P4₂/mnm Ti₂N(210) contact on I4/mmm Pr₂O₂Te(103) by ML-r²SCAN+rVV10 with HSE06 band edges (remark: this method failed a lab check; 4f levels left out) => Schottky barrier Φn 0.45 eV
a-Al–Zr–Hf–Si–O–N (18.3 at.% Al, 15.2 at.% Zr, 3.1 at.% Hf, 2.3 at.% Si, 45.8 at.% O and 15.3 at.% N) by ML-r²SCAN+rVV10 (remark: a learned potential made the glass) => formation energy -2.89 eV per atom
BaCaAc₂Zn₂ in P2/m by ML-r2SCAN meta-GGA => ρ(300 K) 120 micro-ohm cm
two-layer LiPH₂O₂ slab by ML-r²SCAN+rVV10 (remark: this method failed a lab check) => separation energy per unit area 0.153 J/m^2
MgTl4ZnCo2F12 in P21/c by ML-r²SCAN+U => effective mass of a hole (m*h) 14.5 m_e
MgSiN₂ in Pna2₁, Nᵢ defect by ML-r²SCAN with HSE06 band edges (remark: further charges may be stable) => trap level Et − Ev (-/0) 2.69 eV
Mn₆Rh₅Al in Cmmm, (010) slab by ML-r2SCAN meta-GGA => surface formation energy 2.06 J/m^2
InCrN₂ in P4/mmm, In_Cr–Cr_In double antisite, charge: 0 by ML-r2SCAN meta-GGA => energy cost of swapping two nearby atoms 0.74 eV
Sr(001) on SrHfO₃(001) by ML-r²SCAN+rVV10 with HSE06 band edges => Schottky barrier Φn 0.85 eV
La₂CoPtO₆ in P6₃mc, neutral v_{O} defect, O-rich growth conditions by ML-r2SCAN meta-GGA => defect formation energy 2.82 eV
ScHfCo₂Al₄ in P2 by ML-r2SCAN meta-GGA => ħω_p 2.39 eV
CoTa₂O₆ in C2/m by ML-r²SCAN+rVV10 => effective mass of a hole (m*h) 6.7 m_e
Ag(111) on Li₂SiO₃(100) by ML-r²SCAN+rVV10 with HSE06 band edges => Schottky barrier Φn 3.74 eV
a-Sn–W–In–O (25.5 at.% Sn, 3.6 at.% W, 3.6 at.% In and 67.3 at.% O) by ML-r²SCAN+rVV10 (remark: a learned potential made the glass) => density ρ 6.64 g/cc
P6̄m2 MoP(101̄0) grown on I4₁/a SrMoO₄(001) by ML-r²SCAN+rVV10 (remark: this method failed a lab check) => work of separation per unit area 0.46 J/m^2
GeTa2O7 in F-43m by ML-r2SCAN meta-GGA => direction-averaged phonon thermal conductivity of the isotopically pure crystal at 300 K from the Boltzmann transport equation with r2SCAN 6.1 W/(m·K)